Estimated by a model fitted to DFT

crystal, space group, system, functional, remark, result
ZnTe, -, "migration of the magnesium interstitial, +2 charge state", ML-estimated HSE06, -, migration barrier 0.73 eV
monoclinic ordered Hf0.5Zr0.5O2, "Pc, monoclinic", "aluminum–rhenium defect pair (Al(Hf)–Re(Zr)), alloy in an ordered configuration", estimated HSE06, -, "pairing energy (Al(Hf)^-1 + Re(Zr)^+2 → (Al(Hf)-Re(Zr))^+1, positive means attraction) 0.59 eV"
bulk 2H-WS2, -, "migration of the silicon interstitial, neutral", ML-r²SCAN, -, migration barrier 0.89 eV
alpha-quartz SiO2, -, cadmium–fluorine defect pair (Cd(Si)–F(O)), surrogate HSE06, -, "pairing energy (Cd(Si)^-2 + F(O)^-1 → (Cd(Si)-F(O))^-3, positive means attraction) -0.51 eV"
4H-SiC, -, oxygen–titanium defect pair (O(Si)–Ti(C)), ML-HSE06, shallow levels aren't counted, (+1/0) donor level above the valence band 1.19 eV
fluorite CaF2, -, yttrium–vacancy defect pair (Y(Ca)–V(F)), surrogate HSE06, shallow levels aren't counted, (+2/+1) double donor level below the conduction band 2.72 eV
cubic Y2O3, Ia-3, C on Y's site next to interstitial C, ML-estimated HSE06, -, "pairing energy (C(Y)^+1 + C(i)^+4 → (C(Y)-C(i))^+5, positive means attraction) 1.17 eV"
InGaZnO4, P2/m, "K on Ga's site next to Y on In's site, an ordered alloy", ML-estimated HSE06, shallow levels aren't counted, acceptor ionization energy (0/-1) 1.16 eV
zinc-blende BAs, -, "diffusion of boron-site manganese via boron vacancies, -1 charge state", ML-estimated r²SCAN, -, migration barrier 3.59 eV
2H-MoS2, -, silicon–vacancy defect pair (Si(S)–V(S)), ML-HSE06, shallow levels aren't counted, (-1/-2) double acceptor level above the valence band 0.98 eV
GaAs, -, zinc–copper defect pair (Zn(Ga)–Cu(i)), ML-HSE06, -, "pairing energy (neutral defects, positive means attraction) 1.86 eV"
rhombohedral LaAlO3, R-3c, C on O's site next to Y on Al's site, ML-predicted HSE06, shallow levels aren't counted, (0/-1) acceptor level below the conduction band 2.2 eV
hexagonal BN, -, beryllium–silicon defect pair (Be(B)–Si(N)), estimated HSE06, -, "pairing energy (Be(B)^-1 + Si(N)^0 → (Be(B)-Si(N))^-1, positive means attraction) 0.06 eV"
rhombohedral TaLiO3, -, "migration of the arsenic interstitial, +1 charge state", surrogate r²SCAN, -, migration barrier 0.99 eV
α-quartz GeO2, -, hafnium–manganese defect pair (Hf(Ge)–Mn(i)), ML-predicted HSE06, -, "pairing energy (Hf(Ge)^0 + Mn(i)^+2 → (Hf(Ge)-Mn(i))^+2, positive means attraction) 0.27 eV"
wurtzite ZnO, P63mc, Sb on Zn's site next to a vacancy of Zn, ML-predicted HSE06, shallow levels aren't counted, (+2/+1) double donor level above the valence band 0.11 eV
tetragonal SnO, -, "migration of the silicon interstitial, +2 charge state", ML-predicted r²SCAN, -, migration barrier 1.04 eV
GaN, -, germanium–beryllium defect pair (Ge(Ga)–Be(i)), ML-HSE06, shallow levels aren't counted, (+3/+1) transition level above the valence band 2.68 eV
zinc-blende ZnS, -, "migration of the tin interstitial, +2 charge state", surrogate r²SCAN, -, migration barrier 1.01 eV
beta-Si3N4, -, carbon–potassium defect pair (C(N)–K(i)), estimated HSE06, shallow levels aren't counted, (0/-2) transition level above the valence band 5.39 eV
Si, -, copper–silicon defect pair (Cu(i)–Si(i)), ML-predicted HSE06, -, "pairing energy (Cu(i)^+1 + Si(i)^+1 → (Cu(i)-Si(i))^+2, positive means attraction) 0.35 eV"
cubic C, "Fd-3m, cubic", arsenic–lithium defect pair (As(C)–Li(i)), ML-HSE06, -, "pairing energy (EF = Ev + Eg/2, positive means attraction) -0.92 eV"
CdTe, -, nitrogen–nitrogen defect pair (N(i)–N(i)), ML-HSE06, -, "pairing energy (neutral defects, positive means attraction) 1.58 eV"
α-Al2O3, R-3c, Ag on Al's site next to interstitial H, ML-estimated HSE06, -, "pairing energy (Ag(Al)^+1 + H(i)^+1 → (Ag(Al)-H(i))^+2, positive means attraction) 0.26 eV"
polar orthorhombic HfO2, "Pca21, orthorhombic", lanthanum–sodium defect pair (La(Hf)–Na(i)), ML-estimated HSE06, -, "pairing energy (neutral defects, positive means attraction) 5.25 eV"
wurtzite AlN, P63mc, Cl on N's site next to Mg on Al's site, ML-estimated HSE06, -, "pairing energy (Cl(N)^+1 + Mg(Al)^-1 → (Cl(N)-Mg(Al))^0, positive means attraction) 1.04 eV"
rutile TiO2, P42/mnm, Sc on Ti's site next to a vacancy of O, ML-estimated HSE06, -, "pairing energy (neutral defects, positive means attraction) 2.86 eV"
beta-Ga2O3, "C2/m, monoclinic", lithium–lithium defect pair (Li(i)–Li(i)), surrogate HSE06, -, "pairing energy (Li(i)^+1 + Li(i)^+1 → (Li(i)-Li(i))^+2, positive means attraction) -0.19 eV"
sinoite (Si2N2O), -, carbon–hafnium defect pair (C(Si)–Hf(Si)), ML-HSE06, -, "pairing energy (C(Si)^+1 + Hf(Si)^0 → (C(Si)-Hf(Si))^+1, positive means attraction) 0.81 eV"
2H-WSe2, -, aluminum–vacancy defect pair (Al(W)–V(W)), surrogate HSE06, -, "pairing energy (Al(W)^-1 + V(W)^-1 → (Al(W)-V(W))^-2, positive means attraction) 0.87 eV"
ZnSe, -, "diffusion of zinc-site tantalum via zinc vacancies, -1 charge state", ML-predicted r²SCAN, -, migration barrier 1.65 eV
MgO, -, calcium–sulfur defect pair (Ca(Mg)–S(O)), ML-HSE06, shallow levels aren't counted, (+3/+2) triple donor level above the valence band 0.19 eV